Estimates for ideal, clean interfaces

Within ML-estimated r²SCAN+rVV10, hexagonal Zr5Si3(10-10)/hexagonal LaCu2(10-11) is found to have a work of separation of 2.71 J/m².
Within ML-estimated r²SCAN+rVV10, hexagonal Ti2AlC(0001)/tetragonal NbPd3(101) is found to have a work of separation of 4.37 J/m².
Within ML-estimated r²SCAN+rVV10, hexagonal Ru7B3(10-10)/orthorhombic dicobalt silicide (001) is found to have a work of separation of 5.26 J/m².
tetragonal titanium aluminide (001)/cubic lithium(110) was studied in ML-estimated r²SCAN+rVV10, where its work of separation equals 2.3 J/m².
Within ML-estimated r²SCAN+rVV10, cubic scandium trialuminide (111)/hexagonal molybdenum mononitride (11-20) is found to have a work of separation of 3.56 J/m².
tetragonal NbGa3(001)/cubic lanthanum monoselenide (100) was studied in ML-estimated r²SCAN+rVV10, where its work of separation equals 1.58 J/m².
Within ML-estimated r²SCAN+rVV10, cubic aluminum(110)/cubic trichromium silicide (100) is found to have a work of separation of 3.5 J/m².
Within ML-estimated r²SCAN+rVV10, orthorhombic InGaN2(100) [wurtzite (11-20)]/tetragonal copper zinc germanium selenide (001) is found to have a work of separation of 1.36 J/m².
Within ML-estimated r²SCAN+rVV10, orthorhombic ZrPtGe(001)/hexagonal tungsten carbide (11-20) is found to have a work of separation of 3.59 J/m².
monoclinic niobium triselenide (001)/tetragonal Ta5Ge3(110) was studied in ML-estimated r²SCAN+rVV10, where its work of separation equals 2.48 J/m².
Within ML-estimated r²SCAN+rVV10, cubic titanium nitride (100)/tetragonal VNi3(001) is found to have a work of separation of 3.16 J/m².
Al3Sc(111)/titanium nitride (110) was studied in ML-estimated r²SCAN+rVV10 (remark: this method has passed no lab check, and failed one on pairs that react), where its work of separation equals 2.71 J/m².
Within ML-estimated r²SCAN+rVV10, tetragonal iridium oxide (101)/orthorhombic barium iodide (001) (remark: this method failed a lab check: work of separation) is found to have a work of separation of 0.83 J/m².
Within ML-estimated r²SCAN+rVV10, tetragonal BaNb4O6(001)/orthorhombic Sr3P4(110) (remark: this method failed a lab check: work of separation) is found to have a work of separation of 1.15 J/m².
Within ML-estimated r²SCAN+rVV10, tetragonal yttrium orthovanadate (100)/monoclinic vanadium pentoxide (001) is found to have a work of separation of 0.51 J/m².
Within ML-estimated r²SCAN+rVV10, trigonal palladium ditelluride (0001)/hexagonal tungsten disulfide (0001) (remark: this method failed a lab check: work of separation) is found to have a work of separation of 0.28 J/m².
Within ML-estimated r²SCAN+rVV10, P21/m ZrTe3(001) on P6/mmm NdGa2(10-12) is found to have a work of separation of 1.4 J/m².
I4/mmm In(110) on Cmcm Pd3Te2(110) was studied in ML-estimated r²SCAN+rVV10, where its work of separation equals 1.81 J/m².
Within ML-estimated r²SCAN+rVV10, orthorhombic copper diselenide (101)/cubic lithium hydride (100) (remark: this method failed a lab check: work of separation) is found to have a work of separation of 0.51 J/m².
Within ML-estimated r²SCAN+rVV10, hexagonal scandium monotelluride (10-10)/trigonal Li2CeP2(0001) (remark: this method failed a lab check: work of separation) is found to have a work of separation of 0.34 J/m².
Within ML-estimated r²SCAN+rVV10, Imm2 Cu2GeTe3(010) on F-43m TiNiSn(110) (remark: this method failed a lab check: work of separation) is found to have a work of separation of 2.31 J/m².
titanium disilicide (111) (Fddd)/hexagonal Hf5Ge3(10-11) was studied in ML-estimated r²SCAN+rVV10, where its work of separation equals 3.21 J/m².
Within ML-estimated r²SCAN+rVV10, monoclinic Ni3Sn4(001)/monoclinic hafnium trisulfide (001) (remark: this method failed a lab check: work of separation) is found to have a work of separation of 0.69 J/m².
Pmmn Cu3Sn(001) on R-3m Bi2Se3(0001) was studied in ML-estimated r²SCAN+rVV10 (remark: this method failed a lab check: work of separation), where its work of separation equals 0.38 J/m².
cubic SrHg(110)/orthorhombic CaNb2O4(100) was studied in ML-estimated r²SCAN+rVV10 (remark: this method failed a lab check: work of separation), where its work of separation equals 1.05 J/m².
Within ML-estimated r²SCAN+rVV10, cubic barium fluoride (110)/cubic boron nitride (110) is found to have a work of separation of 0.82 J/m².
orthorhombic Nb2B3(010)/tetragonal thallium indium ditelluride (110) was studied in ML-estimated r²SCAN+rVV10 (remark: this method failed a lab check: work of separation), where its work of separation equals 2.23 J/m².
Within ML-estimated r²SCAN+rVV10, titanium nitride (001)/Nb-terminated niobium diboride (0001) (remark: this method has passed no lab check, and failed one on pairs that react) is found to have a work of separation of 3 J/m².
Within ML-estimated r²SCAN+rVV10, hexagonal titanium(0001)/tetragonal PdHg(111) is found to have a work of separation of 3.77 J/m².
Within ML-estimated r²SCAN+rVV10, cubic ZrMo2(111)/hexagonal carbon(0001) is found to have a work of separation of 1.22 J/m².
tetragonal indium(001)/rhombohedral cadmium chloride (0001) was studied in ML-estimated r²SCAN+rVV10 (remark: this method failed a lab check: work of separation), where its work of separation equals 0.22 J/m².
Within ML-estimated r²SCAN+rVV10, tungsten(100) (Im-3m)/rhombohedral Ti8C5(01-12) is found to have a work of separation of 6.25 J/m².